Estimated by a model fitted to DFT

Crystal, System, Method, Result
SiC, "Sn_int^+1, 3C", ML-predicted HSE06, activation energy for migration 3.34 eV
monoclinic HfO2, "mobile interstitial Si, q = -2", ML-predicted r2SCAN, long-range migration barrier 1.95 eV
SiO2, "N(i) in charge state +3, α-quartz", surrogate r2SCAN, long-range migration barrier 1.19 eV